Output of a DFT surrogate for known or invented materials

Within ML-r²SCAN, SrNdAlO4 (space group P-4m2) (remark: 4f moments left out) is found to have a magnetic moment of 0.000 μ_B/atom.

Within ML-r²SCAN, Mg2BWO6 (space group R3) is found to have an electron effective mass along c of 4.8 mₑ.

Within ML-r2SCAN+U, rhombohedral Cd3 O7 Zn1 (space group #148) is found to have a specific heat capacity at constant volume cV (T = 298 K) of 0.436 kJ/(kg K).

Within ML-r²SCAN, cubic Al5 Ga5 Mg2 S16 (space group #216) is found to have a wavelength of the reflectance dip of 677 nm.

Within ML-r²SCAN, monoclinic F12 Fe1 Mn1 Na4 Ni2 (space group #9) is found to have a μ_0M_s of 0.128 T.

orthorhombic Cd1 Mn2 O6 Pt1 (space group #65) was studied in ML-r²SCAN, where its absorptive part of the interband relative permittivity at 0.75 eV equals 4.57.

Within ML-r2SCAN+rVV10, orthorhombic Ag1 Er1 Se4 Sn1 (space group #74) is found to have an average phonon frequency of 125 1/cm.

hexagonal Ba3 Ca2 Lu1 O9 (space group #194) was studied in ML-r²SCAN, where its K equals 91 GPa.

Within ML-r²SCAN, trigonal Ca2 In2 Pd1 Zn3 (space group #156) is found to have a C13 of 31 GPa.

Within ML-r²SCAN, monoclinic Ag4 Mg2 O12 Sr5 U1 (space group #6) is found to have an estimated lowest direct bandgap of 1.49 eV.

monoclinic Ge2 Sb1 Zr8 (space group #12) was studied in ML-r²SCAN, where its lowest plasmon energy equals 17.3 eV.

Y2AgSr2 (space group Fmmm) was studied in ML-r²SCAN, where its R(650 nm) equals 59.2 %.

orthorhombic Ga3 Ru4 Y1 (space group #47) was studied in ML-r²SCAN, where its μ_0M_s equals 0.148 T.

SbAu2 (space group C2/m) was studied in ML-r²SCAN, where its atomization energy per atom with SOC equals 3.20 eV per atom.

Within ML-r2SCAN+rVV10, hexagonal Ge1 Mn1 Pt1 Sb1 Sc6 (space group #187) is found to have a density of states at the Fermi energy including spin-orbit interaction of 0.520 per eV per atom.

Within ML-r2SCAN+rVV10, a film of orthorhombic LaRh(010) on tetragonal Bi₂O₂Te(103) is found to have a shortest interatomic distance across the interface of 2.32 Å.

monoclinic Cd1 Mg2 S1 Sn1 Te3 (space group #8) was studied in ML-r2SCAN+rVV10 shifted to the HSE06 gap, where its estimated E_onset − Eg equals 0.299 eV.

hexagonal Ga2 O9 Se3 (space group #176) was studied in ML-r²SCAN, where its F_vib including zero-point energy at 50 K equals 70.9 meV/atom.

Within ML-r2SCAN and HSE06, Cu2TiSiSe4 (space group Pmn21) is found to have a maximum effective transverse piezoelectric coefficient e31,f of 0.196 C/m2.

orthorhombic F5 In1 (space group #19) was studied in ML-r2SCAN+rVV10, where its F_vib including zero-point energy at 100 K equals 48.5 meV/atom.

tetragonal Al4 Ce1 Co4 In4 La1 Mg2 (space group #123) was studied in ML-r²SCAN, where its density of states at the Fermi energy equals 0.389 per eV per atom.

trigonal Fe7 In4 Si1 (space group #164) was studied in ML-r²SCAN, where its Young's modulus (Y) equals 108 GPa.

Within ML-r²SCAN, tetragonal Ba2 La4 Pd3 Sn1 (space group #115) is found to have a R(633 nm) of 51.5 %.

orthorhombic Cu1 Fe6 Ti5 (space group #71) was studied in ML-r²SCAN, where its vl equals 5.32 km s⁻¹.